Values estimated by a neural network for known or invented materials (not calculations)

Q: What does ML-DFT (r2SCAN) give for amorphous Al$_2$O$_3$ with a Sr$_3$Ta metal gate (remark: a learned potential made the glass; this method failed a lab check)?
A: The EWF is 3.27 eV.

Q: What does ML-DFT (r2SCAN) give for amorphous ZrO$_2$ with a Be$_3$Rh metal gate, with 7 O/nm² at the interface (remark: a learned potential made the glass; this method failed a lab check)?
A: The EWF is 3.75 eV.

Task: estimate the ML-DFT (r2SCAN) result for amorphous HfO$_2$ with a Co$_3$Hf metal gate (remark: a learned potential made the glass; this method failed a lab check).
Answer: EWF 3.89 eV

Task: estimate the ML-DFT (r2SCAN) result for amorphous ZrO$_2$ with a crystalline WGaC$_2$ metal gate, with 7 O/nm² at the interface (remark: a learned potential made the glass; this method failed a lab check).
Answer: EWF 4.25 eV

Q: What does ML-DFT (r2SCAN) give for amorphous Al$_2$O$_3$ with a BeSi$_3$ metal gate (remark: a learned potential made the glass; this method failed a lab check)?
A: The EWF is 3.84 eV.

Q: What does ML-DFT (r2SCAN) give for amorphous HfO$_2$ with a largely disordered LaNb metal gate (remark: a learned potential made the glass; this method failed a lab check)?
A: The EWF is 3.34 eV.

Task: estimate the ML-DFT (r2SCAN) result for W3Co on amorphous ZrO2 (remark: a learned potential made the glass; this method failed a lab check).
Answer: EWF 4.11 eV

Q: What does ML-DFT (r2SCAN) give for amorphous ZrO$_2$ with a Ca$_3$Ti metal gate, with 2 O/nm² at the interface (remark: a learned potential made the glass; this method failed a lab check)?
A: The EWF is 3.52 eV.

Q: What does ML-DFT (r2SCAN) give for amorphous Al$_2$O$_3$ with a crystalline Ti$_3$HfN$_4$ metal gate (remark: a learned potential made the glass; this method failed a lab check)?
A: The EWF is 3.27 eV.

Q: What does ML-DFT (r2SCAN) give for amorphous HfSiO$_4$ with a Cr$_3$Y metal gate (remark: a learned potential made the glass; this method failed a lab check)?
A: The EWF is 3.73 eV.

Q: What does ML-DFT (r2SCAN) give for amorphous Al$_2$O$_3$ with a largely disordered Pb$_3$Ru metal gate (remark: a learned potential made the glass; this method failed a lab check)?
A: The EWF is 4.03 eV.

Task: estimate the ML-DFT (r2SCAN) result for amorphous ZrO$_2$ with a MgSc metal gate (remark: a learned potential made the glass; this method failed a lab check).
Answer: EWF 3.54 eV